Surrogate-model predictions

[surrogate r²SCAN] bixbyite In2O3, Cl–vacancy pair moving on the O sublattice, q = +1: migration barrier = 2.6 eV
[estimated HSE] wurtzite GaN (P63mc), Nb on Ga's site next to interstitial Cr: binding energy (positive if they attract) (between neutral defects) = 1.09 eV